Estimates, from a fitted model

Each compound, then its ML-estimated thermal conductivity [W/(m K)]
O7PSm3 = 1.59
Fe3.1Ge0.9 = 16.4
Mg2Tb2Yb = 15.6
Tl0.98Lu0.02Cl3 = 0.70
MgN2 (space group I4/mmm) = 13.6
Mg2Ge0.12Si0.88 = 4.52
Ca0.97Mg0.03CO3 = 2.35
K2O6PbW = 2.64
P5O9 = 4.89
HoPdSb = 2.68
AlVZr2 = 14.9
CoSnMo = 8.2
Cd0.96Be0.04Te = 2.80
CsGe2I15Nb2 = 0.421
Sb1.99Bi0.01S3 = 1.16
Ca0.98Mg0.02CO3 = 2.33